| crystal | space group | system | method | remark | ε(-/0) − Ev [eV] |
|---|---|---|---|---|---|
| Zn2Sn2As3P | C2 | As vacancy | ML-DD-RSH-CAM | further charges may be stable | 0.74 |
| AgGa3As2Se2 | P-4m2 | substitutional nitrogen impurity at the selenium site (N(Se)) | ML-r2SCAN with HSE06 band edges | further charges may be stable | 0.20 |
| ErBi2O4Cl | P4/mmm | F on O's site | ML-HSE06 | further charges may be stable; 4f levels left out | 2.85 |
| K2Sr8Te9 | R-3m | Te on Sr's site | ML-r2SCAN+rVV10 with HSE06 band edges | further charges may be stable | 1.52 |